Estimates for ideal, clean interfaces

With estimated r²SCAN+rVV10, we obtain for Pnma CoB(001) on Pnma GdAlO3(110) (remark: this method failed a lab check: work of separation) a work of separation of 1.89 J m-2.
With estimated r²SCAN+rVV10, we obtain for PbS(100) [Fm-3m]/SrS2(001) [I4/mcm] a work of separation of 0.58 J m-2.
With estimated r²SCAN+rVV10, we obtain for Im-3m W(111) on I222 Ag2BaSnS4(010) (remark: this method failed a lab check: work of separation) a work of separation of 2.3 J m-2.
With estimated r²SCAN+rVV10, we obtain for Mg(10-11) [P63/mmc]/MnSb(10-10) [P63/mmc] a work of separation of 1.54 J m-2.
With estimated r²SCAN+rVV10, we obtain for FePd(101) [P4/mmm]/TmMg(100) [Pm-3m] a work of separation of 3.2 J m-2.
With estimated r²SCAN+rVV10, we obtain for MoB(001) [I41/amd]/Cu3Al(100) [Pmmn] a work of separation of 3.88 J m-2.
With estimated r²SCAN+rVV10, we obtain for Tc(0001) [P63/mmc]/Fe3Al2Si4(010) [Cmcm] a work of separation of 3.98 J m-2.
With estimated r²SCAN+rVV10, we obtain for ScAs(100) [Fm-3m]/Zr2Ni(110) [I4/mcm] a work of separation of 2.32 J m-2.
With estimated r²SCAN+rVV10, we obtain for Co(110) [Fm-3m]/Zr3Te(100) [I-4] a work of separation of 3.41 J m-2.
With estimated r²SCAN+rVV10, we obtain for TaN(10-11) [P-62m]/NiS(11-20) [R3m] a work of separation of 2.29 J m-2.
Calculations on Zr5Te4(110) [I4/m]/La2BiO2(103) [I4/mmm] with estimated r²SCAN+rVV10 yield a work of separation of 0.99 J m-2.
Calculations on P4/mmm NbIr(100) on P42/mnm MgF2(100) with estimated r²SCAN+rVV10 (remark: this method failed a lab check: work of separation) yield a work of separation of 0.75 J m-2.
With estimated r²SCAN+rVV10, we obtain for PdHg(101) [P4/mmm]/TiAl3(101) [I4/mmm] a work of separation of 2.82 J m-2.
With estimated r²SCAN+rVV10, we obtain for YPd3(110) [Pm-3m]/BP(110) [F-43m] (remark: this method failed a lab check: work of separation) a work of separation of 2.71 J m-2.
With estimated r²SCAN+rVV10, we obtain for HfMo2(110) [Fd-3m]/YSi(001) [Cmcm] a work of separation of 3.02 J m-2.
Calculations on LaSeF(10-10) [P63/mmc]/LaAlO3(110) [Pm-3m] with estimated r²SCAN+rVV10 yield a work of separation of 1.04 J m-2.
Calculations on Co(111) [Fm-3m]/MnTe(10-12) [P63/mmc] with estimated r²SCAN+rVV10 (remark: this method failed a lab check: work of separation) yield a work of separation of 1.72 J m-2.
Calculations on Fm-3m ScS(100) on P63/mmc Sr(10-11) with estimated r²SCAN+rVV10 yield a work of separation of 0.9 J m-2.
With estimated r²SCAN+rVV10, we obtain for Ta2B(001) [I4/mcm]/RbI(100) [Fm-3m] (remark: this method failed a lab check: work of separation) a work of separation of 0.44 J m-2.
Calculations on Ni3Si(110) [Pm-3m]/Co2FeAl(110) [Fm-3m] with estimated r²SCAN+rVV10 yield a work of separation of 4.3 J m-2.
Calculations on the Na(110)/Ti-terminated Ti2SnC(0001) interface with estimated r²SCAN+rVV10 (remark: this method has passed no lab check, and failed one on pairs that react) yield a work of separation of 1.3 J m-2.
With estimated r²SCAN+rVV10, we obtain for MgB2(10-10) [P6/mmm]/KAlF4(102) [P4/mbm] (remark: this method failed a lab check: work of separation) a work of separation of 0.61 J m-2.
With estimated r²SCAN+rVV10, we obtain for Ti2N(110) [P42/mnm]/LaTe(100) [Fm-3m] a work of separation of 1.64 J m-2.
With estimated r²SCAN+rVV10, we obtain for ZrRu(110) [Pm-3m]/In4Te3(010) [Pnnm] (remark: this method failed a lab check: work of separation) a work of separation of 1.24 J m-2.